Estimates for ideal, clean interfaces

compound; method; remark; work of separation W_sep [J/m²]
MoSi₂ (001) (I4/mmm) on a TiSi (210) (Pnma) substrate; ML-predicted r2SCAN+rVV10; -; 2.64
Ga (100) (Cmce) on a KErS₂ (101̄4) (R3̄m) substrate; ML-predicted r2SCAN+rVV10; this method failed a lab check: work of separation; 0.67
TiB₂ (101̄2) (P6/mmm) on a Pt₂Si (112) (I4/mmm) substrate; ML-predicted r2SCAN+rVV10; -; 3.59
Cmcm ScSi(111) on Cmcm Hf3AlN(001); ML-predicted r2SCAN+rVV10; -; 2.38
P63/mmc AlTi4N3(0001) on Fm-3m MgO(100); ML-predicted r2SCAN+rVV10; this method failed a lab check: work of separation; 0.84
BiCuS₂ (001) (Pnma) on a Cu₃TaTe₄ (100) (P4̄3m) substrate; ML-predicted r2SCAN+rVV10; -; 0.52
Fe (110)/Ta₂Si (101) (CuAl2 type); ML-predicted r2SCAN+rVV10; this method has passed no lab check, and failed one on pairs that react; 4.56
TaN (100) (Fm3̄m) on a LiOH (001) (P4/nmm) substrate; ML-predicted r2SCAN+rVV10; this method failed a lab check: work of separation; 0.74
BaZnOS (110) (Cmcm) on a HfSe₂ (0001) (P3̄m1) substrate; ML-predicted r2SCAN+rVV10; -; 0.46
P3221 SiO2(01-11) on P3121 GaPO4(10-12); ML-predicted r2SCAN+rVV10; -; 1.94
Au (100) (Fm3̄m) on an YGe (111) (Cmcm) substrate; ML-predicted r2SCAN+rVV10; -; 2.39
Fe₃O₄ (110) (Fd3̄m) on a ZnTe (110) (F4̄3m) substrate; ML-predicted r2SCAN+rVV10; this method failed a lab check: work of separation; 0.84